Learned estimates of DFT results for materials that may not exist.

We ran ML-r2SCAN on a neutral Sb vacancy in BaHfSb2 (space group P4/nmm) (Sb-rich) and found that its E_form is 2.49 eV.
When monoclinic Zn3AlCaSiC12N21 (space group Cm, monoclinic) is calculated with ML-r2SCAN+rVV10, the bulk modulus K is 34.6 GPa.
When tetragonal Ir8Mn (space group I4/mmm, tetragonal) is calculated with ML-r2SCAN, the heat of formation is -0.08 eV/atom.
When the 1L MoSe2/Bi (01-12) interface is calculated with ML-r2SCAN+rVV10, the energy per unit area to separate the interface into unrelaxed slabs is 0.36 J m-2.
We ran ML-r2SCAN on the Mo3Ir/a-HfSiO4 interface (remark: a learned potential made the glass; this method failed a lab check) and found that its effective metal work function is 4.27 eV.
When the crystalline SrZrN2/a-Al2O3 interface, interfacial oxygen 7 nm⁻² is calculated with ML-r2SCAN (remark: a learned potential made the glass), the work per unit area to separate the interface without relaxation is 2.51 J m-2.
We ran ML-r2SCAN on SrSc2Se4 (space group Pnma) and found that its electronic dielectric permittivity ε_el (r2SCAN meta-GGA) is 7.36.
We ran ML-HSE06 + spin-orbit coupling on the junction between ZnSTe (Te content 75%) and InAsSb (Sb content 25%), pseudomorphic on AlSb(001) (remark: this method failed a lab check) and found that its valence band offset ΔE_v (positive if lower in InAs0.75Sb0.25) is -0.33 eV.
We ran ML-r2SCAN on hexagonal In6Ca5 (space group P-6m2, hexagonal) and found that its predicted band gap is 0.00 eV.
When monoclinic InAgBa2B (space group P2_1/m, monoclinic) is calculated with ML-r2SCAN+rVV10, the plasma frequency ω_p is 2.36 eV.
When a neutral S vacancy in Zr4SiC2S (space group P-6m2) (S-rich) is calculated with ML-r2SCAN, the E_form is 4.21 eV.
When a-Ga10Ge16Sb22S52 is calculated with ML-r2SCAN+D3 (remark: a learned potential made the glass), the formation energy per atom (ΔE_f) is -0.28 eV/atom.
When amorphous 51.5In2O3·28.8ZnO·13.6SnO2·6.1HfO2 is calculated with ML-r2SCAN+rVV10 (remark: a learned potential made the glass), the material density is 6.82 g/cc.
We ran ML-r2SCAN+rVV10 with HSE06 band edges on a fcc Cu (100)/rhombohedral CrBr3 (0001) Schottky contact (remark: this method failed a lab check) and found that its n-SBH is 0.76 eV.
When trigonal IrYHgF6 (space group P-31c, trigonal) is calculated with ML-HSE06, the predicted band gap is 2.73 eV.
When rhombohedral ordered NdAl0.5In0.5 (space group R3m, rhombohedral) is calculated with ML-r2SCAN+rVV10, the heat of formation is -0.50 eV/atom.
When amorphous Sb27Si11S62 is calculated with ML-r2SCAN+D3 (remark: a learned potential made the glass), the predicted band gap excluding tail states is 2.11 eV.
When a-Mg18Te46S36 is calculated with ML-r2SCAN+rVV10 (remark: a learned potential made the glass), the E-modulus is 25.6 GPa.
We ran ML-r2SCAN+rVV10 on a-In24Te44Se32 (remark: a learned potential made the glass) and found that its E-modulus is 24.4 GPa.
We ran ML-evGW0 on triclinic NbAu2BaS4 (space group P-1, triclinic) and found that its predicted band gap is 1.05 eV.
We ran ML-r2SCAN on tetragonal CuZnS2O8 (space group P-4b2, tetragonal) and found that its m_e* is 12.3 m_0.
When orthorhombic Ga2In5Sr (space group Immm, orthorhombic) is calculated with ML-LDA, the predicted band gap is 0.00 eV.
When rhombohedral NiSrS2 (space group R-3m, rhombohedral) (at T = 300 K) is calculated with ML-r2SCAN+U, the lattice thermal conductivity κ_l in the absence of isotopic disorder is 4.3 W/(m·K).
When cubic GeTe (100)/triclinic HfZrO4 (101) [baddeleyite (-101)] is calculated with ML-r2SCAN+rVV10 with HSE06 band edges, the valence band offset ΔE_v (positive if lower in HfZrO4) is 3.90 eV.